# Output of a DFT surrogate for known or invented materials (not calculations)

Task: estimate the ML-r²SCAN result for Zn2AgCa3Zr2 (P3m1).
Answer: minimum plasma frequency 1.56 eV

Q: What does ML-r²SCAN give for Zr2Hf5Sc (Fmm2)?
A: The minimum plasma frequency is 3.34 eV.

Q: What does ML-r²SCAN give for Co2ZrIn2 (C2/c)?
A: The minimum plasma frequency is 1.56 eV.

Task: estimate the ML-r2SCAN+rVV10 result for AmRbTe4 (P4/nbm).
Answer: minimum plasma frequency 0.10 eV